Values estimated by a neural network for materials that may not exist (not calculations)

Mg$_{2}$Ge$_{3}$Bi$_{4}$O$_{13}$ in R3
functional: ML-r2SCAN shifted to the HSE06 gap+SOC
real refractive index (589 nm): 2.29

Sr$_{5}$Zn$_{5}$Ga$_{4}$F$_{24}$ in I4/mmm
functional: ML-DFT (r2SCAN)
universal anisotropic index: 0.30

BaW3Ti3 in P63/m
functional: ML-DFT (r2SCAN)
highest phonon frequency ω$_{max}$: 284 cm-1

CdGa$_{3}$As$_{4}$ in I-42m
functional: ML-DFT (r2SCAN)
interband contribution to ε$_{2}$ at 1.25 eV: 3.30

Rb2BaCr6SiO13 in P-1
functional: ML-DFT (r2SCAN)
total IR intensity: 14652 km/mol

Sc$_{4}$AlV$_{3}$Bi$_{4}$As in Cmmm
functional: ML-r2SCAN+rVV10
reflectivity at 633 nm: 47.3 %

Ca4NiZn in C2/c
functional: ML-DFT (r2SCAN)
lowest plasmon energy: 9.7 eV

Sc$_{4}$GaSn$_{3}$ in Pmma
functional: ML-r2SCAN+rVV10
elastic modulus: 112 GPa

La$_{3}$CsS$_{6}$ in Pnma
functional: ML-r2SCAN+rVV10
crystal density: 4.49 g/cm^3

Rb$_{4}$IrO$_{5}$ in I4
functional: ML-r2SCAN shifted to the HSE06 gap
long-wavelength refractive-index anisotropy: 0.30

LiBiO3 in Pccn
functional: ML-r2SCAN shifted to the HSE06 gap
real refractive index (589 nm): 2.53

SnSbTe3 in R3m
functional: ML-r2SCAN+rVV10
ħω_p (intraband, unscreened): 3.38 eV